Surrogate-model predictions for materials that may not exist (not calculations).

crystal  method  remark  ΔE_f [eV/atom]
amorphous Ga₀.₉Y₀.₁O₁.₅  ML-DFT (r2SCAN)  a learned potential made the glass  -2.4
amorphous Ga₀.₂₇Ge₀.₂₇Te₀.₁₇Se₀.₂₉  ML-r2SCAN+D3  a learned potential made the glass  -0.3
amorphous Ge19Al19Se62  ML-r2SCAN+D3  a learned potential made the glass  -0.5
amorphous Ga₀.₁₃Ge₀.₃₉Se₀.₀₈S₀.₄  ML-r2SCAN+D3  a learned potential made the glass  -0.3
amorphous tantalum silicon oxynitride (Si/(Ta+Si) = 0.41, N/(N+O) = 0.08)  ML-DFT (r2SCAN)  a learned potential made the glass  -2.7
amorphous Ta₀.₅₄Si₀.₄₁Sr₀.₀₅O₂.₂₂  ML-DFT (r2SCAN)  a learned potential made the glass  -3.0
amorphous silicon aluminum oxynitride (Al/(Si+Al) = 0.13, N/(N+O) = 0.07)  ML-DFT (r2SCAN)  a learned potential made the glass  -2.8
amorphous Ge₀.₀₆Si₀.₀₈Sb₀.₀₄Te₀.₈₂  ML-r2SCAN+D3  a learned potential made the glass  0.1
amorphous Ge38Ga25Mg4Te33  ML-r2SCAN+D3  a learned potential made the glass  -0.2
amorphous Ga₀.₆₁Ge₀.₂₉Si₀.₁  ML-r2SCAN+D3  a learned potential made the glass  -0.4
amorphous As₀.₃₄Sb₀.₀₅Se₀.₄₇S₀.₁₄  ML-r2SCAN+D3  a learned potential made the glass  0.0
amorphous Ge28Si16Te25Se31  ML-r2SCAN+D3  a learned potential made the glass  -0.1
amorphous Ga₀.₁₈Ge₀.₃₈S₀.₄₄  ML-r2SCAN+D3  a learned potential made the glass  -0.3
amorphous Si₀.₅₉Mg₀.₂₈Ti₀.₀₇Ta₀.₀₆O₁.₇₅  ML-DFT (r2SCAN)  a learned potential made the glass  -2.9
amorphous As₀.₄₅Te₀.₀₈Se₀.₄₇  ML-r2SCAN+D3  a learned potential made the glass  0.0
amorphous Ga₀.₀₄Si₀.₀₇Te₀.₈₄Se₀.₀₅  ML-r2SCAN+D3  a learned potential made the glass  0.0
amorphous Ge₀.₁₈As₀.₂₄S₀.₅₈  ML-r2SCAN+D3  a learned potential made the glass  -0.2
amorphous Sr63Si37 oxynitride with 20% N  ML-DFT (r2SCAN)  a learned potential made the glass  -2.7
amorphous Ga₀.₀₈Si₀.₀₈Se₀.₀₈S₀.₇₆  ML-r2SCAN+D3  a learned potential made the glass  -0.2
amorphous Al₀.₄₆Mg₀.₃₃Sr₀.₂₁O₁.₂₃  ML-DFT (r2SCAN)  a learned potential made the glass  -3.1
amorphous Si46Mn34Ta20 oxide  ML-DFT (r2SCAN)  a learned potential made the glass  -2.6
amorphous Si₀.₂₃Sb₀.₁₉S₀.₅₈  ML-r2SCAN+D3  a learned potential made the glass  -0.5
amorphous Ge₀.₄₂Te₀.₀₆Se₀.₅₂  ML-r2SCAN+D3  a learned potential made the glass  -0.1
amorphous La₀.₇₅Sr₀.₁₄Si₀.₁₁O₁.₄₈₅  ML-DFT (r2SCAN)  a learned potential made the glass  -3.4